At the ML-DFT (r2SCAN) level, CrInMnSe₃ (space group Cmcm) shows a R(550 nm) of 36 %. According to ML-DFT (r2SCAN), IrW₂V₅ (space group I4/mmm) has a R(550 nm) of 59 %. At the ML-DFT (r2SCAN) level, Ir₄NaSi₄ (space group P4/mmm) shows a R(550 nm) of 42 %. According to ML-DFT (r2SCAN), Sn₂AuLi₂ (space group I4₁/amd) has a R(550 nm) of 35 %. At the ML-DFT (r2SCAN) level, Zn₂Au₄Ag₃ (space group C2/m) shows a R(550 nm) of 82 %. According to ML-DFT (r2SCAN), In₆ZnLa₂SrGe₆ (space group Pm) has a R(550 nm) of 62 %. At the ML-DFT (r2SCAN) level, GdNi2In (space group Fm-3m) shows a R(550 nm) of 50 %. According to ML-DFT (r2SCAN), Co2Ge2P2Ru (space group Cm) has a R(550 nm) of 48 %. According to ML-DFT (r2SCAN), Pd₄HgTe₃ (space group Imm2) has a R(550 nm) of 55 %. According to ML-DFT (r2SCAN), TeIr₂Zn (space group R3̄m) has a R(550 nm) of 56 %. According to ML-DFT (r2SCAN), CrAl₃N₄ (space group I4̄2m) has a R(550 nm) of 19 %. At the ML-DFT (r2SCAN) level, Pt₃HfMg₂ (space group P3̄m1) shows a R(550 nm) of 57 %. At the ML-DFT (r2SCAN) level, Au₂₁Pt₂Cu₅Sc₁₂ (space group Cm) shows a R(550 nm) of 48 %. According to ML-DFT (r2SCAN), W₄Nb₂Be₄YLa₂ (space group R3̄m) has a R(550 nm) of 58 %. At the ML-DFT (r2SCAN) level, Hf₆Ge₂PSe₂S (space group I4₁md) shows a R(550 nm) of 42 %. According to ML-DFT (r2SCAN), Pt2NiZn (space group Cmmm) has a R(550 nm) of 60 %.